Neural-network predictions for materials that may not exist (not first-principles results):

At the ML-r²SCAN with HSE06 band edges level, the Nb<sub>2</sub>AlC/diamond (111) contact (remark: this method failed a lab check) shows a φ<sub>Bn</sub> of 4.43 eV.